Rough figures, taken from calculations and perturbed at random

| Crystal | Space group | System | Method | Remark | Result |
|---|---|---|---|---|---|
| C | Fd-3m | Sn in interstitial configuration in charge state +2, diamond-cubic | approximate r2SCAN | r2SCAN's barrier changed by -0.55 eV from the smaller supercell to the larger, so it may not be converged in the cell's size; In r2SCAN a form with the displaced host atom further from the guest, or the host further rearranged, lies up to 0.5 eV below the lowest compact form | hopping barrier for long-range diffusion (in all three dimensions) 4.48 eV |
| m-ZrO2 | - | substitutional Y on the Zr sublattice | approximate HSE06 | - | E(0/-1) − E_VBM 0.3 eV |
| bixbyite In2O3 | - | complex of H at an interstitial site and an interstitial O atom at nearest-neighbour separation | approximate HSE06 | - | ε(+2/+1) referenced to the valence band edge 0.78 eV |
| silicon | - | Co interstitial | approximate HSE06 | - | transition level above valence band (+1/0) 0.65 eV |